Estimated by a model fitted to DFT

With surrogate r2SCAN+rVV10, we obtain for a tetragonal trinickel phosphide (110)/rock-salt sodium iodide (110) stack (remark: this method failed a lab check: work of separation) a separation work of 0.64 J/m^2. With surrogate r2SCAN+rVV10, we obtain for a rhombohedral LaCuO₃ (10-14)/hexagonal hafnium diboride (10-11) stack a separation work of 4.1 J/m^2. Calculations on P4/mmm MnGa(001) on Pnnm OsP2(101) with surrogate r2SCAN+rVV10 (remark: this method failed a lab check: work of separation) yield a separation work of 3.44 J/m^2. Calculations on the interface between iron (110) and yttrium orthoaluminate (001) with surrogate r2SCAN+rVV10 (remark: this method failed a lab check: a work of adhesion's change between two substrates) yield an ideal work of separation (W_sep) of 1.78 J/m^2. With surrogate r2SCAN+rVV10, we obtain for an orthorhombic Ti₆Ge₅ (010)/tetragonal molybdenum disilicide (101) stack a separation work of 3.2 J/m^2. With surrogate r2SCAN+rVV10, we obtain for the interface between titanium (0001) and vanadium monoboride (101) (remark: this method has passed no lab check, and failed one on pairs that react) an ideal work of separation (W_sep) of 4.92 J/m^2. With surrogate r2SCAN+rVV10, we obtain for Pm-3n V3Sb(110) on Pm-3n V3Ge(110) a separation work of 6.47 J/m^2. Calculations on a CsCl-type NdZn (111)/orthorhombic Cs₂P₃ (111) stack with surrogate r2SCAN+rVV10 (remark: this method failed a lab check: work of separation) yield a separation work of 0.95 J/m^2. With surrogate r2SCAN+rVV10, we obtain for an α-V₃S (110)/rock-salt thorium monophosphide (100) stack a separation work of 2.32 J/m^2. With surrogate r2SCAN+rVV10, we obtain for a rutile ruthenium dioxide (101)/L12 ThRh₃ (110) stack a separation work of 3.28 J/m^2. With surrogate r2SCAN+rVV10, we obtain for R-3 BiI3(01-12) on R-3m Sb2Te2Se(0001) a separation work of 0.2 J/m^2. With surrogate r2SCAN+rVV10, we obtain for P-3m1 Ni2In3(10-10) on R-3 ZnTiO3(0001) (remark: this method failed a lab check: work of separation) a separation work of 1.44 J/m^2.